Values estimated by a neural network for possibly hypothetical materials (not first-principles results)

Formula, Space group, Theory, Remark, Result
Nb3 Si1, No. 223, ML-r2SCAN, -, intraband plasma frequency 4.1 eV
"a-Si–La–O–N (36.6 at.% Si, 1.9 at.% La, 31.9 at.% O and 29.5 at.% N)", -, ML-r2SCAN+rVV10, a learned potential made the glass, density 2.9 g cm⁻³
As4 In2 Sn1 Zn1, No. 82, ML-r2SCAN+rVV10, -, bulk modulus B0 62 GPa
Li2Pu2NpH2Br7, P-1, ML-r2SCAN+rVV10, without LO-TO splitting, highest phonon wavenumber at q = 0 (without LO–TO splitting) 1081 cm^-1